Values estimated by a neural network for materials that may not exist

With ML-HSE06 + SOC, we obtain for an In₀.₄₃₇₅Ga₀.₅₆₂₅P/AlP heterostructure, coherently strained to (001)-oriented GaAs (remark: this method failed a lab check) a conduction-band edge of AlP above that of In₀.₄₃₇₅Ga₀.₅₆₂₅P of -0.50 eV.

With ML-r2SCAN, we obtain for amorphous Hf39Fe27Al22Zr12 oxide (remark: a learned potential made the glass) an εs of 16.8.

With ML-r²SCAN+rVV10, we obtain for ZnO-GeO₂-SrO-TiO₂ glass (molar ratio 59:17:16:8) (remark: a learned potential made the glass) a ΔEf of -2.05 eV/atom.

With ML-HSE06, we obtain for Va_O⁰ in rhombohedral magnesium metastannate [R-3] (O-rich) an E_f of 4.49 eV.

Calculations on orthorhombic La₇Sn₈BiO₃₂ [Cmm2] with ML-r2SCAN yield a formation energy from the elements of -2.41 eV/atom.

Calculations on TeO₂-Bi₂O₃-GeO₂-Al₂O₃ glass (molar ratio 63.8:16:13.5:6.7) with ML-r²SCAN+rVV10 (remark: a learned potential made the glass) yield a Young's modulus of 47.4 GPa.

Calculations on Te_P in tetragonal Ba₃Si₂GeP₆ [I-42m] with ML-HSE06 (remark: further charges may be stable) yield a charge-state transition level (0/+1) referenced to the VBM of 1.22 eV.

Calculations on Va_Se⁰ in monoclinic ZrK₂Se₃ [C2/m] (Se-rich) with ML-r²SCAN+rVV10 yield an E_f of 4.23 eV.

With ML-r2SCAN, we obtain for SiO₂-Al₂O₃-Sc₂O₃ glass (molar ratio 87.6:9.6:2.8) (remark: a learned potential made the glass) a formation energy E_f of -2.96 eV/atom.

With ML-r2SCAN, we obtain for Al₀.₇₂Y₀.₁₇Si₀.₁₁O₀.₆₂N₀.₆₂ glass (remark: a learned potential made the glass) an εs of 11.4.

Calculations on the (110) tetragonal Co₂YGeB surface [I4mm] with ML-r2SCAN yield an E_vac − EF of 3.63 eV.

With ML-r²SCAN+rVV10 with HSE06 band edges, we obtain for Pca21 Bi2MoO6(120) on P-43m Cu3VS4(110) a valence-band edge of Bi₂MoO₆ above that of Cu₃VS₄ of -2.11 eV.

Calculations on a PbHfO₃/NaSbO₃ heterostructure, coherently strained to (001)-oriented SrTiO₃ with an ML model of a dielectric-dependent hybrid + SOC (remark: this method failed a lab check) yield a valence-band edge of PbHfO₃ above that of NaSbO₃ of 1.68 eV.

Calculations on cubic MgAl₂O₄ (110) covered by orthorhombic Cu₃Sn (001) with ML-r²SCAN+rVV10 with HSE06 band edges (remark: this method failed a lab check) yield a Schottky barrier Φn of 3.41 eV.

With ML-r²SCAN+rVV10, we obtain for Ag (001) bonded to CaWO₄ (001) (remark: this method failed a lab check) an ideal work of separation of 0.47 J/m2.

With ML-r2SCAN, we obtain for Ga₂O₃-ZnO glass (molar ratio 56.2:43.8) (remark: a learned potential made the glass) an εs of 11.6.